Every entry in this file is a machine-learned estimate of what the listed functional would return, not a calculated or measured result. Some random noise has been added.

Surrogate r2SCAN predicts the dopant segregation energy (positive if the dopant prefers the semiconductor interior to every interface site) for one N atom in place of a host Si atom placed at the ScPt3-on-Si(001) interface (remark: an idealized interface) to be -1.5 eV.
The surrogate r2SCAN functional places the solute segregation energy (energy with the dopant at its preferred interface site less that with it in the semiconductor) for an interstitial Al atom placed at the La (fcc)-on-Si(001) interface (remark: an idealized interface) at -2.6 eV.
With surrogate r2SCAN, the dopant segregation energy (positive if the dopant prefers the semiconductor interior to every interface site) for the O_i defect at the junction of YGe and SiGe(110) (remark: an idealized interface) is -3.14 eV.
[surrogate r2SCAN] The best-site segregation energy for C at an interstitial site located at the SiGe(001)/amorphous Al0.6Hf0.4O1.7 boundary (remark: an idealized interface; a learned potential made the glass) is about -1.0 eV.
The surrogate r2SCAN prediction for the dopant segregation energy of an interface between WP2 and Si(111) containing Al on a host lattice site (remark: an idealized interface) is -1.56 eV.
Result for the Zr5Ge3/SiGe(001) heterointerface hosting an interstitial Na atom (remark: an idealized interface), surrogate r2SCAN level, best-site segregation energy: -1.37 eV.
The surrogate r2SCAN functional places the interface segregation energy (referenced to the dopant inside the semiconductor, negative if the best interface site attracts it) for a single Li interstitial at the interface of Si(001) with an overlayer of Zn (remark: an idealized interface) at about -1.0 eV.
Note on an interface between Sc5Si3 and Si(111) containing an extra Na atom between lattice sites (remark: an idealized interface): segregation energy (best interface site versus semiconductor bulk, negative values favour pile-up) with surrogate r2SCAN is -0.72 eV.
The surrogate r2SCAN result for the segregation energy (best interface site versus semiconductor bulk, negative values favour pile-up) of Se at a site normally held by Si where TiNi2Ga (relaxed from COD 1522461) meets Si(001) (remark: an idealized interface) is -2.63 eV.
